Within ML-DFT-r2SCAN, Ti2SiWC4 (space group C2/m) is found to have an average linear thermal expansivity at T = 300 K of 7 ×10⁻⁶ K⁻¹.

The (110) surface plane of ordered MgGaSe1.5S0.5 (space group C2) was studied in ML-r2SCAN+rVV10, where its E_surf equals 0.6 J/m^2.

Within ML-DFT-r2SCAN, the (101) surface of NaBe2BO4 (space group I-42m) is found to have an E_surf of 1.0 J/m^2.

Within ML-r2SCAN+rVV10, LaHI2 (space group P6_3/mmc) is found to have an isotropic average of the lattice thermal conductivity tensor at 300 K without isotopic disorder (phonon Boltzmann equation, r2SCAN meta-GGA) of 5 W/m-K.

Within ML-DFT-PBEsol, the (11-20) surface plane of Sc3N2 (space group R-3c) is found to have a work function φ of 2.9 eV.

Within ML-DFT-r2SCAN, Zr3AlNi3Rh9 (space group P3m1) is found to have an incompressibility of 217 GPa.

Al2Ag2SnPtS8 (space group I-4) was studied in ML-r2SCANh, where its high-frequency dielectric constant ε_∞ equals 6.8.

Within an ML model of a dielectric-dependent hybrid + spin-orbit coupling, SrHfO3/CaHfO3, strained to Ba0.5Pb0.5GeO3 (001) (remark: this method failed a lab check) is found to have a VBO (SrHfO3 relative to CaHfO3) of -0.1 eV.